Calculated results with some random noise added

compound & symmetry & case & theory & E_bind (> 0 is attractive) for Sr_Hf′′ + Ta_Hf^{×} → (Sr_Hf-Ta_Hf)′′ [eV] \\
\hline
monoclinic hafnium(IV) oxide & P21/c & complex formed by a strontium substitutional on hafnium and a tantalum substitutional on hafnium (Sr_Hf–Ta_Hf) & approximate HSE06 & 0.19 \\